According to ML-r2SCAN+rVV10 with HSE06 band edges, Fm-3m LaMg<sub>3</sub>(111) deposited on I-42d CuPN<sub>2</sub>(100) (remark: this method failed a lab check) has an electron injection barrier of 2.0 eV.
According to ML-r2SCAN+rVV10 with HSE06 band edges, P63/mmc La(0001) on C2/c SrSiO3(10-1) (remark: this method failed a lab check) has an electron injection barrier of 1.1 eV.
According to ML-r2SCAN+rVV10 with HSE06 band edges, P63/mmc Tl(0001) on F-43m ZnTe(110) (remark: this method failed a lab check) has an electron injection barrier of 1.2 eV.
According to ML-r2SCAN+rVV10 with HSE06 band edges, Cmcm ZrGe<sub>2</sub>(010) deposited on P4<sub>1</sub>2<sub>1</sub>2 TeO<sub>2</sub>(101) (remark: this method failed a lab check) has an electron injection barrier of 1.4 eV.
According to ML-r2SCAN+rVV10 with HSE06 band edges, Pnma NiSi(001) deposited on Pmc2<sub>1</sub> AlGaN<sub>2</sub>(100) [wurtzite (11-20)] (remark: this method failed a lab check) has an electron injection barrier of 1.8 eV.
At the ML-r2SCAN+rVV10 with HSE06 band edges level, P6<sub>3</sub>/mcm Zr<sub>5</sub>Si<sub>3</sub>(10-10) deposited on Fm-3m NaBr(100) (remark: this method failed a lab check) shows an electron injection barrier of 0.5 eV.
According to ML-r2SCAN+rVV10 with HSE06 band edges, Pm-3n Nb<sub>3</sub>Pt(100) deposited on R-3 ZnPdF<sub>6</sub>(01-12) (remark: this method failed a lab check) has an electron injection barrier of 0.7 eV.
At the ML-r2SCAN+rVV10 with HSE06 band edges level, P4/mmm NbRu(101) deposited on Fm-3m Li<sub>2</sub>S(111) (remark: this method failed a lab check) shows an electron injection barrier of 1.0 eV.
At the ML-r2SCAN+rVV10 with HSE06 band edges level, Pm-3m LaMg(100) deposited on I4/mmm Ba<sub>2</sub>PbO<sub>4</sub>(112), fit 3 (remark: this method failed a lab check) shows an electron injection barrier of -0.5 eV.
At the ML-r2SCAN+rVV10 with HSE06 band edges level, P4/nmm CuMnAs(001) deposited on Imma Ca<sub>3</sub>GeO(110) (remark: this method failed a lab check) shows an electron injection barrier of 0.8 eV.
At the ML-r2SCAN+rVV10 with HSE06 band edges level, Fddd TiSi2(001) on P41212 TeO2(101) (remark: this method failed a lab check) shows an electron injection barrier of 1.5 eV.
According to ML-r2SCAN+rVV10 with HSE06 band edges, Pnnm Pd<sub>2</sub>B(110) deposited on P-3m1 CaZn<sub>2</sub>P<sub>2</sub>(0001) (remark: this method failed a lab check) has an electron injection barrier of 1.0 eV.
According to ML-r2SCAN+rVV10 with HSE06 band edges, R-3m PtCoO<sub>2</sub>(0001) deposited on R-3m MgCN<sub>2</sub>(01-12) (remark: this method failed a lab check) has an electron injection barrier of 2.3 eV.
According to ML-r2SCAN+rVV10 with HSE06 band edges, P-6m2 ZrTe(11-20) deposited on Pmc2<sub>1</sub> ScAlN<sub>2</sub>(110) [wurtzite (10-10)] (remark: this method failed a lab check) has an electron injection barrier of 1.4 eV.
At the ML-r2SCAN+rVV10 with HSE06 band edges level, P-3m1 Sb<sub>2</sub>Te(0001) deposited on R-3m SrZrN<sub>2</sub>(10-14) (remark: this method failed a lab check) shows an electron injection barrier of 0.6 eV.
According to ML-r2SCAN+rVV10 with HSE06 band edges, P6<sub>3</sub>/mmc Zr<sub>2</sub>InN(0001) deposited on R-3c IrF<sub>3</sub>(01-12) (remark: this method failed a lab check) has an electron injection barrier of 2.3 eV.